Properties predicted by machine learning:

C<sub>15</sub>H<sub>19</sub>NO<sub>3</sub>S (P-1) / ML-r2SCAN+rVV10 / modulus of elasticity in shear 5.3 GPa
lanthanum(III) sulfide (La<sub>2</sub>S<sub>3</sub>) (P-42<sub>1</sub>c) / ML-r2SCAN / high-frequency dielectric constant 7.01
Th3N4 (Pnma), N migration by the vacancy mechanism, charge: -3, path: the easiest / ML-HSE06 on a learned potential's paths / barrier height for migration 1.04 eV
copper (001)/BaO-ended barium stannate (001) / ML-r2SCAN+rVV10 with HSE06 band edges / Schottky barrier to the conduction band -0.26 eV
LaInS<sub>3</sub> (Pnma), (001)-oriented surface / ML-r2SCAN / VBM depth below vacuum 6.40 eV
La<sub>2</sub>CuTiSe<sub>5</sub> (Cmc2<sub>1</sub>), neutral vacancy on the selenium sublattice, selenium-rich environment / ML-r2SCAN / defect formation enthalpy ΔH<sub>f</sub> 3.32 eV
trirutile Cr<sub>2</sub>TeO<sub>6</sub> / ML-HSE06 / high-frequency dielectric constant 4.62
Ti<sub>3</sub>Ge<sub>3</sub>Br<sub>2</sub> (C2/m) / ML-r2SCAN+rVV10 / bulk modulus B 53 GPa
Sr<sub>3</sub>SbN (Pm-3m) / ML-r2SCAN+rVV10 / modulus of elasticity in shear 42.2 GPa
amorphous Se<sub>44</sub>Te<sub>30</sub>Si<sub>18</sub>Sb<sub>8</sub> / ML-HSE06 (remark: a learned potential made the glass) / estimated gap without tail states 1.93 eV
Ba<sub>3</sub>ScBi<sub>3</sub> (P2<sub>1</sub>/c), (111)-oriented surface / ML-r2SCAN+rVV10 / specific surface energy 0.56 J/m2
barium trimolybdate (BaMo<sub>3</sub>O<sub>10</sub>) (P2<sub>1</sub>/c), sodium interstitial, in the growth regime where the defect forms most readily / ML-r2SCAN with HSE06 band edges (remark: further charges may be stable) / energy of defect formation with the Fermi level at the gap centre -0.23 eV